Properties predicted by machine learning for known or invented materials

ML-r²SCAN gives a (111) slab of Ge2Ni4Y (Pnma) a work function of 3.92 eV.